Surrogate-model predictions

Calculations on cubic lanthanum(111) on a cubic zinc sulfide (111)A substrate with ML-predicted r²SCAN+rVV10 (remark: this method failed a lab check: work of separation) yield a work of separation of 1.91 J/m².
Calculations on tetragonal dinickel boride (101) on a tetragonal copper(I) sulfide (101) substrate with ML-predicted r²SCAN+rVV10 (remark: this method failed a lab check: work of separation) yield a work of separation of 2.38 J/m².
With ML-predicted r²SCAN+rVV10, we obtain for cubic lanthanum monoselenide (100) on a tetragonal TiAlN₂(001) [rock salt (100)] substrate a work of separation of 0.96 J/m².
Calculations on cubic yttrium dihydride (110) on a cubic potassium hexachlorostannate (110) substrate with ML-predicted r²SCAN+rVV10 (remark: this method failed a lab check: work of separation) yield a work of separation of 1.6 J/m².